Surrogate-model predictions

Within surrogate r2SCAN+rVV10, α-Ti₃SiC₂(0001) on top of rhombohedral KLuS₂(0001) (remark: this method failed a lab check: work of separation) is found to have an interface separation energy of 0.51 J m⁻².